ML estimates for real and hypothetical materials.

Calculations on Ag3Mg4CdOF11(100) surface in Pm with ML-r2SCAN+rVV10 yield a surface energy of 0.81 J/m2.
With ML-r2SCAN+U, we obtain for CaMgP2O7(101) surface in P-1 a surface energy of 0.67 J/m2.
With ML-r²SCAN, we obtain for Sr2AuSb(331) surface in Fm-3m a surface energy of 0.57 J/m2.
With ML-r²SCAN, we obtain for the (001) surface of Ba8Ca8O21 in C2 a surface energy of 0.70 J/m2.